Machine-learned estimates follow: all values approximate what the named method would give, and none is a calculation or measurement. Some random noise has been added.

For TiSi-terminated Ti5Si3(10-11) (Mn5Si3 type) coated with Cu(001), with B impurities at 1.1e15 cm⁻² at the boundary (remark: not checked against measurements), ML-estimated r²SCAN gives the relaxed adhesion energy (work per area to split the interface, minimized over which surface keeps the impurity) as 2.32 J/m2.
In the ML-estimated HSE description of Au at a site normally held by Mo and a single Ti adatom in adjacent positions in the 1L MoS2 lattice, the defect binding energy (pair and separate parts all uncharged, positive means bound) is about 5.14 eV.
The E_b for neutral pair from neutral constituents (energy cost of separating the pair) obtained with ML-estimated HSE for a vacancy of Ge next to Zn on Si's site in zinc-blende SiGe (F-43m, an ordered alloy) is 1.2 eV.
In the ML-estimated r2SCAN+rVV10 description of SnO2(101) (rutile type) coated with CuAu(101), with O at a dose of 8.8e14 cm^-2 at the boundary (remark: this method failed a lab check: a work of adhesion's change between two substrates), the work of separation is 1.4 J/m2.
Checked the ML-estimated r²SCAN relaxed film-substrate work of separation for the NiAl(110)/Ta2C(01-11) (anti-CdI2 type) junction incorporating an amount of Cr equivalent to 1/4 ML (remark: not checked against measurements) and got 2.72 J/m2.
